Machine-learning estimates, not calculations

Q: What does ML-predicted r2SCAN+rVV10 give for the LaAlO3(0001) [R-3c]/InSe(0001) [P-6m2] interface?
A: The W_sep is 0.29 J/m^2.

Q: What does ML-predicted r2SCAN+rVV10 give for the ZrTe(10-10) [P-6m2]/CuGaSe2(110) [I-42d] interface (remark: this method failed a lab check: work of separation)?
A: The W_sep is 0.3 J/m^2.

Q: What does ML-predicted r2SCAN+rVV10 give for the Ir(111) [Fm-3m]/Si(110) [Fd-3m] interface (remark: this method failed a lab check: work of separation)?
A: The W_sep is 4.59 J/m^2.

Task: estimate the ML-predicted r2SCAN+rVV10 result for Ce(111) in contact with CaMoO4(112) (remark: this method failed a lab check: a work of adhesion's change between two substrates).
Answer: W_sep 2.05 J/m^2

Q: What does ML-predicted r2SCAN+rVV10 give for the Ag(110) [Fm-3m]/ScGe(001) [Cmcm] interface?
A: The W_sep is 1.65 J/m^2.

Q: What does ML-predicted r2SCAN+rVV10 give for the SrCl2(111) [Fm-3m]/TlBiS2(0001) [R-3m] interface?
A: The W_sep is 0.19 J/m^2.

Q: What does ML-predicted r2SCAN+rVV10 give for C2/m CoGe(001) on P63/mmc Ti2AlN(0001)?
A: The W_sep is 4.56 J/m^2.

Task: estimate the ML-predicted r2SCAN+rVV10 result for Pnma YCuS2(100) on P-3m1 AgScSe2(10-10).
Answer: W_sep 0.53 J/m^2